Output of a DFT surrogate for possibly hypothetical materials.

Compound  Space group  System  Theory  Remark  Result
NdScO₃ (001) on Na₃AgO₂ (001)  -  -  ML-r²SCAN+rVV10  this method failed a lab check  work of separation 1.04 J m-2
glassy La₂₄Ge₇Se₆₉  -  -  ML-r²SCAN+rVV10  a learned potential made the glass  Young modulus 32.9 GPa
Pnma LaYO3(001) on C2221 Y3TaO7(100)  -  -  ML-r²SCAN+rVV10  this method failed a lab check  work of separation 1.88 J m-2
MnPd₃Pt₂  Pm  -  ML-r2SCAN  -  compression modulus 195 GPa
NiPdRe  Fmm2  -  ML-r2SCAN  -  formation energy 0.05 eV per atom
ZnP₂ (001)/AgInSe₂ (110) junction  -  -  ML-r²SCAN+rVV10 with HSE06 band edges  -  ΔEv (ZnP₂ relative to AgInSe₂) 0.05 eV
CeU₂Fe₄O₉  C2/m  -  ML-r²SCAN+U  -  formation energy -2.56 eV per atom
P31c Si3N4(10-10) on I4mm BaSrTi2O6(110) [perovskite (100)]  -  -  ML-r²SCAN+rVV10 with HSE06 band edges  -  ΔEv (Si₃N₄ relative to BaSrTi₂O₆) 1.33 eV
Re3Ru4Pt  P-6m2  (0001) surface  ML-r2SCAN  -  work function φ 5.05 eV
TiSi₂ (010) [Fddd] on top of CdAs₂ (100)  -  -  ML-r²SCAN+rVV10 with HSE06 band edges  this method failed a lab check  Schottky barrier to the conduction band 0.17 eV
1L-PbI₂ on a Mo (110) electrode  -  -  ML-r²SCAN+rVV10  -  unrelaxed separation energy per unit area 2.13 J m-2
Hf₃Au₄Sn₄  I4̄2m  (101) slab  ML-r2SCAN  -  E_vac − E_VBM 4.43 eV
amorphous As9Si10Te81  -  -  an ML model of a learned potential  -  specific mass 5.29 g/cm³
crystalline MoWC₂/a-ZrO₂ gate stack  -  -  ML-r2SCAN  a learned potential made the glass  unrelaxed interfacial separation energy per unit area 1.54 J m-2
Sc₆N  P3̄m1  (101̄3) slab  ML-r2SCAN  -  work function φ 3.38 eV
Sc3NiPdPt  P4/mmm  -  ML-r2SCAN  -  predicted Eg 0.00 eV